Crystal, Functional, Remark, φ_Bn [eV]
VFe on GaN(0001), ML-r2SCAN with HSE06 band edges, this method failed a lab check, 0.50